## KSc2NbS4 [#13]
ML-r²SCAN results
Drude plasma frequency: 1.99 eV

## Y3Zn9Si2 [#71]
ML-r²SCAN results
Drude plasma frequency: 3.93 eV

## Bi2ZrAu11 [#72]
ML-r²SCAN results
Drude plasma frequency: 3.64 eV

## HfTa2Co9 [#164]
ML-r²SCAN results
Drude plasma frequency: 2.54 eV

## CuAs2 [#58]
ML-r²SCAN results
Drude plasma frequency: 5.76 eV

## Sc3RhPt2Ga3 [P-62m]
ML-r²SCAN results
Drude plasma frequency: 3.83 eV

## Ti2PdIr2AuGa2 [P-4m2]
ML-r²SCAN results
Drude plasma frequency: 3.79 eV

## Ni6Zn5Al [Cmmm]
ML-r²SCAN results
Drude plasma frequency: 5.93 eV

## Ag3Ga4Al7 [#12]
ML-r²SCAN results
Drude plasma frequency: 6.60 eV

## SrIn3Au9 [C2/m]
ML-r²SCAN results
Drude plasma frequency: 5.03 eV

## SrLa2MgRu [#123]
ML-r²SCAN results
Drude plasma frequency: 3.16 eV

## LaEuZn5Sn [#146]
ML-r²SCAN results
Drude plasma frequency: 2.03 eV

## La12Hf9V2C8O26 [#139]
ML-r²SCAN results
Drude plasma frequency: 1.31 eV

## YOsAl [Imma]
ML-r²SCAN results
Drude plasma frequency: 4.15 eV

## ScAg3Ge2 [#123]
ML-r²SCAN results
Drude plasma frequency: 4.95 eV

## Ba2AgGa3 [#69]
ML-r²SCAN results
Drude plasma frequency: 2.97 eV